Machine-learning estimates for known or invented materials

When Eu2FeN2 in C2/m, #12 is calculated with ML-HSE06, the estimated band gap is 0.03 eV.
When PdIn2Se4 in P-3m1, #164 is calculated with ML-HSE06, the estimated band gap is 0.39 eV.
When NiPdTeO6 in P42nm, #102 is calculated with ML-DD-RSH-CAM with spin-orbit coupling, the estimated band gap is 2.44 eV.
When K2TlMoF6 in P-1 is calculated with ML-HSE06, the estimated band gap is 3.45 eV.